Machine-learning estimates, not calculations

estimated r2SCAN+rVV10 gives cubic GaN (110) grown on SrCaSi (100) an ideal work of separation (W_sep) of 1.71 J/m2.

estimated r2SCAN+rVV10 gives Mg (10-10) grown on c-BN (110) (remark: this method failed a lab check: work of separation) an ideal work of separation (W_sep) of 0.91 J/m2.

estimated r2SCAN+rVV10 predicts that W5Si3 (110) grown on CsH (100) (remark: this method failed a lab check: work of separation) has an ideal work of separation (W_sep) of 1.11 J/m2.

estimated r2SCAN+rVV10 gives Ta (110) grown on Pr2O2S (01-11) (remark: this method failed a lab check: work of separation) an ideal work of separation (W_sep) of 1.76 J/m2.